Machine-learning estimates, not calculations

Task: estimate the ML-HSE06 result for lutetium replacing an indium atom next to a scandium atom occupying an indium site in zinc-blende InP.
Answer: energy lowering upon pairing, Lu_In(0) + Sc_In(0) → Lu_In–Sc_In(0) -0.01 eV

Task: estimate the ML-r2SCAN result for mobile interstitial Cd with charge +2 in ZrO2 (P21/c) (monoclinic).
Answer: migration barrier 2.41 eV

Q: What does surrogate HSE06 give for the Fe_i-Na_i complex in β-Si3N4?
A: The stabilization energy of the pair in Fe_i(+1) + Na_i(+1) → Fe_i–Na_i(+2) is -0.47 eV.

Task: estimate the ML-HSE06 result for one W atom in place of a host Si atom as a nearest neighbour of the La_Si substitutional defect in orthorhombic Si2N2O.
Answer: binding energy evaluated at the valence band's top -0.22 eV

Q: What does surrogate HSE06 give for a nearest-neighbor pair of interstitial N and the Ga vacancy in wurtzite GaN?
A: The complex binding energy for total charge 0 is 4.23 eV.

Q: What does ML-predicted r2SCAN give for the Se_C–V_C complex, q = -2 in C (diamond-cubic)?
A: The migration barrier is 8.53 eV.

Q: What does ML-r2SCAN give for Ta(i) in the +2 charge state in Si (Fd-3m) (diamond-cubic)?
A: The kinetic barrier to long-range diffusion is 2.37 eV.

Task: estimate the estimated HSE06 result for the nearest-neighbour configuration of a single Hf atom replacing Al and a single P atom replacing Al in θ-Al2O3.
Answer: equilibrium binding energy at the valence band's top -0.83 eV

Q: What does ML-predicted HSE06 give for As replacing a Ca atom paired with I replacing a F atom in CaF2 (Fm-3m)?
A: The reaction energy gain for As_Ca(+3) + I_F(+2) → As_Ca–I_F(+5) is -0.37 eV.

Task: estimate the surrogate r2SCAN result for O migration by the vacancy mechanism in AlAs (F-43m) (zinc-blende, on As's site, paired with a vacancy of As, charge 0).
Answer: activation energy for migration 2.5 eV

Q: What does surrogate HSE06 give for a complex of a vacant nitrogen site and interstitial chromium in bulk hexagonal BN (remark: shallow levels aren't counted)?
A: The transition level above valence band (+1/0) is 3.29 eV.

Q: What does ML-estimated HSE06 give for one C atom in place of a host La atom in the first coordination shell of a single Ta atom replacing La in hexagonal La2O3?
A: The E_B (neutral) is 2.52 eV.

Task: estimate the ML-HSE06 result for K at an interstitial site as a nearest neighbour of interstitial H in alpha-quartz SiO2 (P3221).
Answer: energy gain upon H_i(-1) + K_i(+1) → H_i–K_i(0) 1.84 eV

Q: What does ML-predicted r2SCAN give for Cr on interstitial sites with charge +2 in Cu2O (cuprite)?
A: The long-range migration barrier is 0.61 eV.

Task: estimate the ML-estimated HSE06 result for Sn on the Ga sublattice immediately neighbouring In occupying one Ga site in zinc-blende GaAs.
Answer: binding energy with pair and constituents neutral -0.02 eV

Q: What does ML-estimated r2SCAN give for As migration by the interstitial mechanism in SnO2 (P42/mnm) (rutile, charge +1)?
A: The kinetic barrier to long-range diffusion is 0.89 eV.